| formula | symmetry | case | functional | lattice component of thermal diffusivity [mm²/s] |
|---|---|---|---|---|
| Mn2MgCO6 | C2/c, no. 15 | 300 K | ML-DFT-r2SCAN | 2.18 |